ML estimates for known or invented materials (not calculations).

Task: estimate the ML-r²SCAN with HSE06 band edges result for an O-on-B antisite defect in BaB4O7 (barium tetraborate) [Pmn21] (remark: further charges may be stable).
Answer: ε(1+/0) − Ev 2.2 eV

Q: What does ML-HSE06 give for O substituting for Te in SnCdAg2Te3S [Cm] (remark: further charges may be stable)?
A: The ε(1+/0) − Ev is 0.0 eV.

Q: What does ML-HSE06 give for Al substituting for K in CdK2SiTe4 [I-42m] (remark: further charges may be stable)?
A: The ε(1+/0) − Ev is 1.0 eV.

Q: What does ML-HSE06 give for S substituting for As in CaAs2 [I4122] (remark: further charges may be stable)?
A: The ε(1+/0) − Ev is 0.9 eV.

Task: estimate the ML-HSE06 result for Co substituting for Zn in Ga2ZnGeN4 [I-42m] (remark: further charges may be stable).
Answer: ε(1+/0) − Ev 0.7 eV

Task: estimate the ML-r²SCAN+rVV10 with HSE06 band edges result for C substituting for N in PNF2 [Cmc21] (remark: further charges may be stable).
Answer: ε(1+/0) − Ev 0.6 eV

Task: estimate the ML-HSE06 result for Mo substituting for Sb in CsSbH2Cl8 [P-1] (remark: further charges may be stable).
Answer: ε(1+/0) − Ev 1.0 eV

Task: estimate the ML-r²SCAN with HSE06 band edges result for a Mg-on-Ga antisite defect in Ga2Mg4GdLa6O17 [C2/c] (remark: further charges may be stable).
Answer: ε(1+/0) − Ev 0.1 eV

Q: What does ML-r²SCAN with HSE06 band edges give for a Sb-on-Ga antisite defect in Ga4Sb3As [I-42m] (remark: further charges may be stable)?
A: The ε(1+/0) − Ev is 0.7 eV.

Q: What does ML-DD-RSH-CAM give for Zr on Y's site in SrY2S4 [Pnma] (remark: further charges may be stable)?
A: The ε(1+/0) − Ev is 2.7 eV.

Q: What does ML-HSE06 give for a H interstitial defect in SnTiCa2Ge2O10 [P-1] (remark: further charges may be stable)?
A: The ε(1+/0) − Ev is 3.8 eV.

Task: estimate the ML-r²SCAN with HSE06 band edges result for a Si-on-P antisite defect in chalcopyrite BeSiP2 (remark: further charges may be stable).
Answer: ε(1+/0) − Ev 0.2 eV

Q: What does ML-HSE06 give for the Er self-interstitial in Sc2ErLaO6 [Pmc21] (remark: further charges may be stable; 4f levels left out)?
A: The ε(1+/0) − Ev is 5.2 eV.

Task: estimate the ML-HSE06 result for I substituting for Te in CaBa2Te3 [P-3m1] (remark: further charges may be stable).
Answer: ε(1+/0) − Ev 2.2 eV

Task: estimate the ML-HSE06 result for Hf on Ca's site in Ca4Hf3TiSe12 [Pnma] (remark: further charges may be stable).
Answer: ε(1+/0) − Ev 1.2 eV

Q: What does ML-DD-RSH-CAM give for a H interstitial defect in YNO4 [Cmcm] (remark: further charges may be stable)?
A: The ε(1+/0) − Ev is 4.8 eV.

Task: estimate the ML-r²SCAN with HSE06 band edges result for F substituting for Te in Be5Te3Se2 [I-4m2] (remark: further charges may be stable).
Answer: ε(1+/0) − Ev 1.9 eV

Task: estimate the ML-HSE06 result for Br substituting for Te in Ho2Te3 (diholmium tritelluride) [C2/m] (remark: further charges may be stable; 4f levels left out).
Answer: ε(1+/0) − Ev 1.1 eV

Q: What does ML-HSE06 give for Nb on Ti's site in Ba2Ti3O8 [P4332] (remark: further charges may be stable)?
A: The ε(1+/0) − Ev is 3.9 eV.

Q: What does ML-r²SCAN with HSE06 band edges give for O on F's site in (NO)(AsF6) [P1] (remark: further charges may be stable)?
A: The ε(1+/0) − Ev is 1.4 eV.

Task: estimate the ML-r²SCAN+rVV10 with HSE06 band edges result for Y substituting for As in In3ZnAs3Te [Cm] (remark: further charges may be stable).
Answer: ε(1+/0) − Ev 0.4 eV

Q: What does ML-DD-RSH-CAM give for a H interstitial defect in scheelite-type calcium wolframate (remark: further charges may be stable)?
A: The ε(1+/0) − Ev is 5.1 eV.

Task: estimate the ML-r²SCAN with HSE06 band edges result for a vacant S site in Y2BaS4 [Pnma] (remark: further charges may be stable).
Answer: ε(1+/0) − Ev 2.6 eV

Q: What does ML-HSE06 give for F on O's site in Ba2Bi2O7 [Imma] (remark: further charges may be stable)?
A: The ε(1+/0) − Ev is 1.4 eV.

Q: What does ML-r²SCAN+rVV10 with HSE06 band edges give for As substituting for S in HfS2 (hafnium(IV) sulfide) [P-3m1] (remark: further charges may be stable)?
A: The ε(1+/0) − Ev is 0.5 eV.

Task: estimate the ML-HSE06 result for a vacant Mg site in Sn2Mg2As3P [C2] (remark: further charges may be stable).
Answer: ε(1+/0) − Ev 0.6 eV

Q: What does ML-r²SCAN with HSE06 band edges give for Sm substituting for Sr in MgSrP3O2N5 [P21/c] (remark: further charges may be stable; 4f levels left out)?
A: The ε(1+/0) − Ev is 4.3 eV.

Q: What does ML-r²SCAN with HSE06 band edges give for Sb substituting for Sn in SnCdCu2Se2S2 [C2] (remark: further charges may be stable)?
A: The ε(1+/0) − Ev is 0.7 eV.

Task: estimate the ML-HSE06 result for interstitial Sc in LaYGa2O6 [Fddd] (remark: further charges may be stable).
Answer: ε(1+/0) − Ev 5.0 eV

Task: estimate the ML-r²SCAN with HSE06 band edges result for C substituting for O in P4ON6 [Pnnm] (remark: further charges may be stable).
Answer: ε(1+/0) − Ev 0.6 eV

Q: What does ML-r²SCAN with HSE06 band edges give for an In-on-S antisite defect in AgInS2 (silver indium disulfide) [I-42d] (remark: further charges may be stable)?
A: The ε(1+/0) − Ev is 1.2 eV.

Task: estimate the ML-HSE06 result for Co substituting for Ti in Al2TiO5 (dialuminium titanium pentaoxide) [Cmcm] (remark: further charges may be stable).
Answer: ε(1+/0) − Ev 0.5 eV